Machine-learning estimates, not calculations

When Ti_int(+3) in MgO (rock-salt) is calculated with estimated HSE06, the kinetic barrier to long-range diffusion is 1.67 eV.

When the first-neighbour pair formed by a single Cu interstitial and the Fe_i defect in silicon is calculated with ML-HSE06, the energy lowering upon pairing, Cu_i(+1) + Fe_i(+1) → Cu_i–Fe_i(+2) is -0.13 eV.

When interstitial Be atoms with charge +2 in ZrO2 (space group P42/nmc) (tetragonal) is calculated with ML-estimated r2SCAN, the hopping barrier for long-range diffusion is 0.92 eV.

When the -2 state of S(C) diffusing via V(C) in SiC (4H) is calculated with surrogate r2SCAN, the migration barrier is 3.99 eV.

When interstitial C next to interstitial Cu in quartz (SiO2) (space group P3221) is calculated with surrogate HSE06 (remark: shallow levels aren't counted), the transition level for +1/0 relative to the VBM is 3.51 eV.

We ran ML-predicted HSE06 on substitutional Sn on the Al site next to the W_Al substitutional defect in θ-Al2O3 and found that its binding energy (positive if they attract) (Sn_Al(+1) + W_Al(0) → Sn_Al–W_Al(+1)) is 0.07 eV.

When a nearest-neighbor pair of Se substituting for As and a Li atom occupying a Ga site in zinc-blende GaAs is calculated with ML-HSE06 (remark: shallow levels aren't counted), the transition level for 0/-1 relative to the VBM is 0.04 eV.

We ran estimated HSE06 on one Al atom in place of a host Ti atom in the first coordination shell of Lu substituting for Ti in rutile TiO2 and found that its neutral complex dissociation energy is 0.7 eV.

When a nearest-neighbor pair of Sn substituting for In and a B_In substitution in bixbyite In2O3 (space group Ia-3) is calculated with ML-estimated HSE06, the fixed-charge binding energy for B_In(0) + Sn_In(+1) → B_In–Sn_In(+1) is 0.07 eV.

We ran estimated HSE06 on a single Mg atom replacing Ga directly beside the Y_Ga substitutional defect in wurtzite GaN and found that its binding energy at E_F = the conduction band's bottom is 0.01 eV.

When the 1NN complex of a single Ca atom replacing Si with substitutional C on the N site in β-Si3N4 is calculated with ML-HSE06, the binding energy (positive if they attract) (C_N(+1) + Ca_Si(+1) → C_N–Ca_Si(+2)) is 2.25 eV.

We ran ML-estimated HSE06 on Sn occupying one La site with a single B atom replacing La as its nearest neighbour in rhombohedral perovskite LaAlO3 and found that its pair binding energy at total charge +3 is 0.48 eV.

When P_i with charge +1 in Cu2O (cuprite) is calculated with estimated r2SCAN, the energy barrier for diffusion (excluding formation) is 0.84 eV.

We ran surrogate HSE06 on the vanadium interstitial paired with a W vacancy defect in tungstenite (tungsten disulphide) (space group P63/mmc, No. 194) (remark: shallow levels aren't counted) and found that its (-1/0) thermodynamic transition level below the conduction band edge is 1.2 eV.

When the Be_C-Ga_C pair in C (space group Fd-3m) is calculated with ML-HSE06, the binding energy of the pair in charge state -2 is 0.01 eV.

When a Na interstitial beside interstitial H in β-Ga2O3 (space group C2/m) is calculated with ML-HSE06, the binding energy with pair and constituents neutral is 0.01 eV.

When Ca on Sn's site next to Ta on Sn's site in rutile SnO2 (space group P42/mnm) is calculated with estimated HSE06 (remark: shallow levels aren't counted), the thermodynamic charge transition level (+1/0) from the valence band is 0.46 eV.

We ran ML-estimated HSE06 on Li replacing a Hf atom paired with Ta on the Hf site in ferroelectric orthorhombic HfO2 and found that its equilibrium binding energy at mid-gap is 0.8 eV.

When a single B atom replacing Al immediately neighbouring Sr at a site normally held by Al in wurtzite AlN (space group P63mc) is calculated with surrogate HSE06, the binding energy (positive if they attract) (between neutral defects) is 1.07 eV.

We ran ML-HSE06 on a Sb_Si substitution beside bismuth replacing a germanium atom in SiGe, ordered as zinc blende (the real alloy is random) (remark: shallow levels aren't counted) and found that its transition level above valence band (+2/+1) is 0.79 eV.

When the nearest-neighbour pair of the La_W substitutional defect and a single Na atom replacing W in bulk 2H-WSe2 is calculated with ML-estimated HSE06 (remark: shallow levels aren't counted), the thermodynamic +1/0 level above the valence band is 0.18 eV.

We ran ML-HSE06 on Be(i)(+2) in zinc-blende AlAs and found that its energy barrier for diffusion (excluding formation) is 0.5 eV.

When the Re_Si substitutional defect as a nearest neighbour of Mo at a site normally held by Si in sinoite (Si2N2O) is calculated with ML-HSE06 (remark: shallow levels aren't counted), the location of ε(+2/+1) above the valence band edge is 1.65 eV.

When Mg on In's site next to interstitial vanadium (V, which isn't a vacancy) in zinc-blende InP (space group F-43m) is calculated with ML-HSE06 hybrid DFT, the binding energy of the complex ((Mg<sub>In</sub>-vanadium<sub>i</sub>)[2+] from Mg<sub>In</sub>[−] + vanadium<sub>i</sub>[3+], positive means attraction) is 1.2 eV.